Surrogate-model predictions

With estimated r2SCAN+rVV10, we obtain for TaN (101̄0) [P6̄m2] with a L12 Ni₃Si (100) overlayer an interfacial work of separation of 3.27 J/m2.
Calculations on Pnma CoB(001) on P63/mmc NiAs(10-11) with estimated r2SCAN+rVV10 yield an interfacial work of separation of 3.26 J/m2.
With estimated r2SCAN+rVV10, we obtain for Cu (001) on an Al-terminated Nb₂AlC (0001) substrate (remark: this method has passed no lab check, and failed one on pairs that react) an interfacial work of separation of 3.66 J/m2.
With estimated r2SCAN+rVV10, we obtain for RuAl (110) on a LiF (001) substrate (remark: this method failed a lab check: a work of adhesion's change between two substrates) an interfacial work of separation of 0.35 J/m2.
Calculations on rhombohedral Sb₂Te₂Se (0001) with a cubic Mo₃Ge (100) overlayer with estimated r2SCAN+rVV10 (remark: this method failed a lab check: work of separation) yield an interfacial work of separation of 2.07 J/m2.
With estimated r2SCAN+rVV10, we obtain for Fm-3m Ag(111) on Pm-3m PdCu3(100) an interfacial work of separation of 2.86 J/m2.
Calculations on rhombohedral Ca₂AsI (101̄4) with a cubic BaMoO₃ (100) overlayer with estimated r2SCAN+rVV10 (remark: this method failed a lab check: work of separation) yield an interfacial work of separation of 1.06 J/m2.
Calculations on hexagonal Pt₂Ge (101̄0) with a hexagonal Nb₃S₄ (101̄0) overlayer with estimated r2SCAN+rVV10 yield an interfacial work of separation of 2.11 J/m2.
With estimated r2SCAN+rVV10, we obtain for hexagonal Co (0001) with a tetragonal CuAl₂ (110) overlayer an interfacial work of separation of 3.69 J/m2.
With estimated r2SCAN+rVV10, we obtain for orthorhombic CaMnO₃ (010) with an orthorhombic HfSi (210) overlayer (remark: this method failed a lab check: work of separation) an interfacial work of separation of 2.95 J/m2.
With estimated r2SCAN+rVV10, we obtain for monoclinic As₂Te₃ (001) with a trigonal SiTe₂ (101̄0) overlayer (remark: this method failed a lab check: work of separation) an interfacial work of separation of 0.21 J/m2.
Calculations on Pnma NiSi(111) on Fm-3m Pt(111) with estimated r2SCAN+rVV10 yield an interfacial work of separation of 4.45 J/m2.